Surrogate-model predictions for known or invented materials (not first-principles results)

We ran ML-r2SCAN+rVV10 on cubic LiH(100) with a cubic Na(110) overlayer, coincidence cell 2 (remark: this method failed a lab check) and found that its work of separation is 0.2 J/m². We ran ML-r2SCAN+rVV10 on tetragonal NiF2(100) with a trigonal Co2AlSi2(0001) overlayer (remark: this method failed a lab check) and found that its work of separation is 1.0 J/m². We ran ML-r2SCAN+rVV10 on P-43m Cu3TaSe4(110) on P-3m1 La2O2S(0001) (remark: this method failed a lab check) and found that its work of separation is 0.7 J/m². We ran ML-r2SCAN+rVV10 on tetragonal Ga2AsP(100) [zincblende (110)] with a cubic Au(111) overlayer (remark: this method failed a lab check) and found that its work of separation is 1.4 J/m². We ran ML-r2SCAN+rVV10 on trigonal ZrSe2(0001) with a trigonal ZrTe2(0001) overlayer (remark: this method failed a lab check) and found that its work of separation is 0.3 J/m². When tetragonal Pb2ZrTiO6(110) [perovskite (100)] with a cubic NdCd(110) overlayer is calculated with ML-r2SCAN+rVV10 (remark: this method failed a lab check), the work of separation is 2.1 J/m². We ran ML-r2SCAN+rVV10 on P4/mmm MnIr(110) on I-4 Ni3P(110) (remark: this method failed a lab check) and found that its work of separation is 3.7 J/m². We ran ML-r2SCAN+rVV10 on cubic Nb3Sn(100) with a cubic LaPt2(110) overlayer (remark: this method failed a lab check) and found that its work of separation is 3.6 J/m². When tetragonal MgGeAs2(001) with a cubic TmTl(100) overlayer is calculated with ML-r2SCAN+rVV10 (remark: this method failed a lab check), the work of separation is 3.2 J/m². When Pm-3m VIr3(110) on Pnma CuSbS2(001) is calculated with ML-r2SCAN+rVV10 (remark: this method failed a lab check), the work of separation is 2.9 J/m². We ran ML-r2SCAN+rVV10 on tetragonal ZnIn2Te4(100) with a cubic InAs(110) overlayer (remark: this method failed a lab check) and found that its work of separation is 0.5 J/m². When I-4 Cu2ZnGeTe4(001) on P-4m2 AlGaAs2(100) [zincblende (110)] is calculated with ML-r2SCAN+rVV10 (remark: this method failed a lab check), the work of separation is 0.8 J/m². We ran ML-r2SCAN+rVV10 on cubic Te(111) with a cubic NiAl(110) overlayer, coincidence cell 2 (remark: this method failed a lab check) and found that its work of separation is 1.3 J/m². When cubic La(111) with a cubic PrH2(111) overlayer is calculated with ML-r2SCAN+rVV10 (remark: this method failed a lab check), the work of separation is 1.4 J/m². We ran ML-r2SCAN+rVV10 on rhombohedral NaRhO2(0001) with a tetragonal SnF4(001) overlayer (remark: this method failed a lab check) and found that its work of separation is 1.3 J/m². When cubic PrHg(100) with a cubic LaCd(100) overlayer is calculated with ML-r2SCAN+rVV10 (remark: this method failed a lab check), the work of separation is 2.1 J/m². We ran ML-r2SCAN+rVV10 on F-43m TiPtSn(110) on I4/mcm CoSn2(110) (remark: this method failed a lab check) and found that its work of separation is 2.5 J/m². When cubic CsH(100) with a rhombohedral RbHoO2(10-11) overlayer is calculated with ML-r2SCAN+rVV10 (remark: this method failed a lab check), the work of separation is 0.4 J/m². We ran ML-r2SCAN+rVV10 on trigonal Mg4Ta2O9(0001) with a TiO2(112) (I41/amd) overlayer (remark: this method failed a lab check) and found that its work of separation is 0.6 J/m². We ran ML-r2SCAN+rVV10 on orthorhombic BaMgF4(010) with a cubic NaCl(100) overlayer (remark: this method failed a lab check) and found that its work of separation is 0.4 J/m². We ran ML-r2SCAN+rVV10 on monoclinic InGa3N4(010) [wurtzite (11-20)] with a cubic CaF2(111) overlayer (remark: this method failed a lab check) and found that its work of separation is 0.9 J/m². When orthorhombic HfSi2(010) with a tetragonal Mo2B(101) overlayer is calculated with ML-r2SCAN+rVV10 (remark: this method failed a lab check), the work of separation is 4.7 J/m². When P6/mmm YGa2(10-11) on Pm-3m SrHg(100) is calculated with ML-r2SCAN+rVV10 (remark: this method failed a lab check), the work of separation is 1.6 J/m². We ran ML-r2SCAN+rVV10 on tetragonal FePt(100) with a monoclinic CoGe(100) overlayer (remark: this method failed a lab check) and found that its work of separation is 3.9 J/m².